{"compound": "Li₄Ni₃Pd₅O₁₆", "space_group": "No. 1", "method": "ML-r²SCAN+U", "elastic shear modulus [GPa]": 50}
{"compound": "Co₂Si/AlGaN₂(0001) stack", "method": "ML-r2SCAN", "energy per unit interface area [J/m^2]": 2.23}
{"compound": "a-HfSiO₄ with a Pd metal gate", "method": "ML-r2SCAN", "remark": "a learned potential made the glass; this method failed a lab check", "effective metal work function [eV]": 5.17}
{"compound": "SrMg₂Sn₂", "space_group": "No. 129", "system": "(103)-oriented surface", "method": "ML-r2SCAN", "surface formation energy [J/m^2]": 0.62}
{"compound": "cobalt (Co)", "space_group": "No. 141", "system": "single calcium impurity atom", "method": "ML-r2SCAN", "dissolution energy from the elemental solute [eV]": 2.67}
{"compound": "KSrP", "space_group": "F-43m", "method": "ML-r²SCAN0", "electronic dielectric constant": 4.64}
{"compound": "amorphous TeO₂–La₂O₃–Ga₂O₃ (72.6 mol% TeO₂, 22.3 mol% La₂O₃, 5.1 mol% Ga₂O₃)", "method": "ML-r²SCAN with HSE06's shift", "remark": "a learned potential made the glass; this method failed a lab check", "predicted Tauc gap energy E_T [eV]": 3.80}
{"compound": "Au on CdSe(0001)", "method": "ML-r2SCAN", "energy per unit interface area [J/m^2]": 0.62}
{"compound": "ScNb5Mo6", "space_group": "Immm", "method": "ML-r2SCAN", "ħω_p [eV]": 6.28}
{"compound": "LaGeTe", "space_group": "No. 129", "system": "(001)-oriented surface", "method": "ML-r²SCAN+rVV10", "surface formation energy [J/m^2]": 0.34}
{"compound": "CaTiGe", "space_group": "No. 129", "system": "one calcium and one titanium atom with their lattice sites swapped, charge: 0", "method": "ML-r2SCAN", "E_f (close antisite pair) [eV]": 2.14}
{"compound": "Zr₃O₃N₂", "space_group": "No. 2", "system": "(11̄1)-oriented surface", "method": "ML-PBEsol", "surface formation energy [J/m^2]": 1.09}
{"compound": "ML HfSe₂ supported on Cu(110)", "method": "ML-r²SCAN+rVV10 with HSE06 band edges", "remark": "this method failed a lab check", "n-SBH [eV]": 0.18}
{"compound": "ZrAl₆ZnSi₂Ge", "space_group": "No. 174", "method": "ML-r2SCAN", "ħω_p [eV]": 5.07}
{"compound": "MgAg/InGaAs₂(001) stack", "method": "ML-r²SCAN with HSE06 band edges", "remark": "this method failed a lab check", "n-SBH [eV]": -0.20}
{"compound": "bilayer KC₂H₃O₃", "method": "ML-r²SCAN+rVV10", "remark": "this method failed a lab check", "W_sep [J/m^2]": 0.223}
{"compound": "Pd₃Sn/3C-SiC(110) stack", "method": "ML-r2SCAN", "energy per unit interface area [J/m^2]": 1.72}
{"compound": "Ba₄Al₁₂Cu₃Pd₄Pt₃", "space_group": "No. 15", "method": "ML-r2SCAN", "E_form [eV atom⁻¹]": -0.69}
{"compound": "rhombohedral Ni₃S₂(101̄1)/tetragonal InPS₄(100) interface", "method": "ML-r²SCAN+rVV10", "remark": "this method failed a lab check", "ideal work of separation [J/m^2]": 0.49}
{"compound": "Sc₃N₂", "space_group": "No. 167", "system": "(101̄4)-oriented surface", "method": "ML-r²SCAN+rVV10", "surface formation energy [J/m^2]": 1.83}
{"compound": "Ca₂CuFeO₆", "space_group": "No. 148", "method": "ML-r²SCAN+U", "CBM effective mass [m₀]": 0.97}
{"compound": "ML PtTe₂ supported on TaC(100)", "method": "ML-r²SCAN+rVV10 with HSE06 band edges", "remark": "this method failed a lab check", "n-SBH [eV]": 0.53}
{"compound": "VTe3", "space_group": "Cmcm", "system": "(010) surface", "method": "ML-r2SCAN", "OH adsorption energy (r2SCAN) [eV]": 1.09}
{"compound": "Na3TeI4Br3", "space_group": "P3m1", "method": "ML-HSE06+D3", "predicted VBM–CBM gap [eV]": 2.27}